Machine-learning estimates for materials that may not exist:

Calculations on LaScₓLu₁₋ₓO₃ (x = 0.5)/lanthanum gallate on a (001) SrSnO₃ substrate with an ML model of a dielectric-dependent hybrid + spin-orbit coupling (remark: this method failed a lab check) yield an E_v(LaSc₀.₅Lu₀.₅O₃) - E_v(LaGaO₃) of 0.26 eV. Calculations on lead titanate/lanthanum scandate on a (001) GdScO₃ substrate with an ML model of a dielectric-dependent hybrid + spin-orbit coupling (remark: this method failed a lab check) yield an E_v(PbTiO₃) - E_v(LaScO₃) of 1.06 eV.